ML-DFT-r2SCAN gives tetragonal SrAuZn₅ in #123 an absorptive part of the interband relative permittivity at 1 eV of 40.9.
ML-DFT-r2SCAN gives tetragonal PtGa₄ in #123 an interconnect figure of merit ρλ of 10.2 ×10⁻¹⁶ Ω m².
ML-DFT-r2SCAN gives CoRuSi2 in R3 an absorptive part of the interband relative permittivity at 2 eV of 14.5.
ML-DFT-r2SCAN gives monoclinic CaSbN in #11 an average interband ε₂ between 800 and 2500 nm of 12.6.